V2PtB2 (Immm, orthorhombic) was studied in ML-r2SCAN, from the Fermi surface, where its mean plasma energy ħω_p equals 3.74 eV. Ca2RuCu2 (C2/m) was studied in ML-r2SCAN meta-GGA, where its plasma frequency ω_p equals 2.77 eV. Within ML-r2SCAN meta-GGA, Ir2FeAl (Fm-3m) is found to have a plasma frequency ω_p of 4.53 eV. Within ML-r2SCAN meta-GGA, RhPtAl (Pnma) is found to have a plasma frequency ω_p of 3.51 eV. Within ML-r2SCAN meta-GGA, Pt2IrPd6 (Fmmm, orthorhombic) is found to have a plasma frequency ω_p of 5.88 eV. LaScCo2Ga2 (P-3m1, trigonal) was studied in ML-r2SCAN meta-GGA, where its plasma frequency ω_p equals 2.54 eV. Sr5Mg5Zn8Ag5 (C2/m) was studied in ML-r2SCAN meta-GGA, where its plasma frequency ω_p equals 3.96 eV. Sc5MnZn6 (Immm, orthorhombic) was studied in ML-r2SCAN meta-GGA, where its plasma frequency ω_p equals 3.25 eV.